Machine-learning estimates, not calculations

## zinc-blende Si$_{0.5}$Ge$_{0.5}$, Se incorporated on the Ge sublattice neighboring Sn incorporated on the Si sublattice ($\mathrm{Se_{Ge}}$–$\mathrm{Sn_{Si}}$), alloy with ordered site occupancy
surrogate hybrid DFT (HSE06) results
E$_{b}$ (($\mathrm{Se_{Ge}}$–$\mathrm{Sn_{Si}}$) (q = 0) formed from $\mathrm{Se_{Ge}}$ (q = 0) + $\mathrm{Sn_{Si}}$ (q = 0), positive if bound): 0.42 eV

## diamond-cubic Ge, $\mathrm{V_{Ge}}$-mediated $\mathrm{Re_{Ge}}$ diffusion, charge state +1
ML-predicted DFT (r2SCAN) results
migration barrier: 1.86 eV

## hexagonal La2O3 (P-3m1), Na on La's site next to Ti on La's site
ML-estimated hybrid DFT (HSE06) results
E$_{b}$ (($\mathrm{Na_{La}}$–$\mathrm{Ti_{La}}$) (q = -2) formed from $\mathrm{Na_{La}}$ (q = -2) + $\mathrm{Ti_{La}}$ (q = 0), positive if bound): 0.19 eV

## zinc-blende ZnTe, $\mathrm{H_{i}}$ migration, charge state +1
ML-predicted DFT (r2SCAN) results
migration barrier: 0.51 eV

## monoclinic ZrO$_{2}$, W incorporated on the Zr sublattice neighboring the N interstitial ($\mathrm{W_{Zr}}$–$\mathrm{N_{i}}$)
surrogate hybrid DFT (HSE06) results
remark: shallow levels aren't counted
(-1/0) level's depth below the conduction band minimum: 1.5 eV

## alpha-quartz SiO$_{2}$ (P3$_{2}$21), F incorporated on the O sublattice neighboring the Li interstitial ($\mathrm{F_{O}}$–$\mathrm{Li_{i}}$)
ML-hybrid DFT (HSE06) results
remark: shallow levels aren't counted
(-2/0) level relative to the valence band maximum: 7.66 eV

## 4H-SiC, Au incorporated on the Si sublattice neighboring K incorporated on the Si sublattice ($\mathrm{Au_{Si}}$–$\mathrm{K_{Si}}$)
estimated hybrid DFT (HSE06) results
E$_{b}$ (($\mathrm{Au_{Si}}$–$\mathrm{K_{Si}}$) (q = 0) formed from $\mathrm{Au_{Si}}$ (q = 0) + $\mathrm{K_{Si}}$ (q = 0), positive if bound): 1.23 eV

## α-GaN, Y incorporated on the Ga sublattice neighboring the F interstitial ($\mathrm{Y_{Ga}}$–$\mathrm{F_{i}}$)
ML-estimated hybrid DFT (HSE06) results
remark: shallow levels aren't counted
(0/+1) level relative to the valence band maximum: 0.62 eV

## CuAu-I ordered In$_{0.5}$Ga$_{0.5}$As (P$\bar{4}$m2), Be incorporated on the In sublattice neighboring Se incorporated on the As sublattice ($\mathrm{Be_{In}}$–$\mathrm{Se_{As}}$), alloy with ordered site occupancy
ML-estimated hybrid DFT (HSE06) results
E$_{b}$ (neutral defects, positive if bound): 0.92 eV

## zinc-blende GaP (F$\bar{4}$3m), Ba incorporated on the Ga sublattice neighboring Zn incorporated on the Ga sublattice ($\mathrm{Ba_{Ga}}$–$\mathrm{Zn_{Ga}}$)
ML-predicted hybrid DFT (HSE06) results
remark: shallow levels aren't counted
(-1/0) level relative to the valence band maximum: 0.57 eV

## cubic Y$_{2}$O$_{3}$, Na incorporated on the Y sublattice neighboring Si incorporated on the Y sublattice ($\mathrm{Na_{Y}}$–$\mathrm{Si_{Y}}$)
ML-hybrid DFT (HSE06) results
remark: shallow levels aren't counted
(-1/0) level relative to the valence band maximum: 1.26 eV

## Cu$_{2}$O (Pn$\bar{3}$m), Ga incorporated on the Cu sublattice neighboring the N interstitial ($\mathrm{Ga_{Cu}}$–$\mathrm{N_{i}}$)
surrogate hybrid DFT (HSE06) results
E$_{b}$ (($\mathrm{Ga_{Cu}}$–$\mathrm{N_{i}}$) (q = +1) formed from $\mathrm{Ga_{Cu}}$ (q = +1) + $\mathrm{N_{i}}$ (q = 0), positive if bound): 1.28 eV

## Si$_{2}$N$_{2}$O (Cmc2$_{1}$), Ag incorporated on the Si sublattice neighboring S incorporated on the N sublattice ($\mathrm{Ag_{Si}}$–$\mathrm{S_{N}}$)
ML-hybrid DFT (HSE06) results
remark: shallow levels aren't counted
(0/+1) level relative to the valence band maximum: 0.58 eV

## β-Ga2O3 (C2/m), C on Ga's site next to Fe on Ga's site
surrogate hybrid DFT (HSE06) results
remark: shallow levels aren't counted
(+1/+2) level relative to the valence band maximum: 0.7 eV

## rutile GeO$_{2}$, $\mathrm{V_{O}}$-mediated $\mathrm{C_{O}}$ diffusion, charge state 0
ML-predicted DFT (r2SCAN) results
migration barrier: 2.87 eV

## bixbyite In2O3 (Ia-3), vacancy of O next to interstitial C
estimated hybrid DFT (HSE06) results
E$_{b}$ (($\mathrm{V_{O}}$–$\mathrm{C_{i}}$) (q = +6) formed from $\mathrm{V_{O}}$ (q = +2) + $\mathrm{C_{i}}$ (q = +4), positive if bound): -2.34 eV

## wurtzite ZnO (P63mc), F on O's site next to interstitial Ni
surrogate hybrid DFT (HSE06) results
E$_{b}$ (n-type limit, E$_{F}$ = E$_{c}$, positive if bound): 0.11 eV

## InGaZnO$_{4}$ (P2/m), Cr interstitial neighboring interstitial O ($\mathrm{Cr_{i}}$–$\mathrm{O_{i}}$), alloy with ordered site occupancy
ML-predicted hybrid DFT (HSE06) results
remark: shallow levels aren't counted
(+3/+4) level's depth below the conduction band minimum: 2.97 eV

## cubic AlAs, Se incorporated on the As sublattice neighboring Ta incorporated on the Al sublattice ($\mathrm{Se_{As}}$–$\mathrm{Ta_{Al}}$)
estimated hybrid DFT (HSE06) results
E$_{b}$ (($\mathrm{Se_{As}}$–$\mathrm{Ta_{Al}}$) (q = +1) formed from $\mathrm{Se_{As}}$ (q = +1) + $\mathrm{Ta_{Al}}$ (q = 0), positive if bound): 0.4 eV

## zinc-blende InP, As incorporated on the In sublattice neighboring Nb incorporated on the In sublattice ($\mathrm{As_{In}}$–$\mathrm{Nb_{In}}$)
ML-predicted hybrid DFT (HSE06) results
remark: shallow levels aren't counted
(+1/+2) level relative to the valence band maximum: 0.81 eV

## monoclinic HfO2 (P21/c), O on Hf's site next to Si on Hf's site
ML-estimated hybrid DFT (HSE06) results
remark: shallow levels aren't counted
(-2/-1) level relative to the valence band maximum: 3.38 eV

## GaSb (F-43m), S migration by the interstitial mechanism, zinc-blende, charge 0
ML-predicted hybrid DFT (HSE06) results
migration barrier: 0.83 eV

## corundum Al$_{2}$O$_{3}$, $\mathrm{P_{i}}$ migration, charge state +1
estimated DFT (r2SCAN) results
migration barrier: 1.89 eV

## cubic GaAs, Si incorporated on the Ga sublattice neighboring Ti incorporated on the Ga sublattice ($\mathrm{Si_{Ga}}$–$\mathrm{Ti_{Ga}}$)
ML-hybrid DFT (HSE06) results
remark: shallow levels aren't counted
(+1/+2) level relative to the valence band maximum: 0.39 eV